Formula & Space group & Theory & Remark & Result \\
\hline
SiGe (Ge content 34.375%)/SiGe (Ge content 25%) heterojunction on a (110) Si substrate & - & ML-HSE06 + SOC & this method failed a lab check & valence band discontinuity ΔE$_v$ (positive if higher in the first layer) 0.1 eV \\
R-3c AlF3(11-20) on Fm-3m SrSe(100) & - & ML-r2SCAN+rVV10 & this method failed a lab check & work of separation W$_{sep}$ 0.6 J/m2 \\
RbNa$_2$PS$_4$ & P$\bar{4}$2$_1$c & ML-r2SCAN+rVV10 & - & effective mass (holes) 2.0 m_0 \\
Au$_2$O(SeO$_3$)$_2$ (001) surface & Pba2 & ML-DFT-PBEsol & - & surface energy 0.3 J/m2 \\